A fitted model's guesses.

ML-r²SCAN with HSE06's shift predicts that amorphous Sb48Te36Se16 (remark: a learned potential made the glass; this method failed a lab check) has an estimated Tauc gap of 0.62 eV.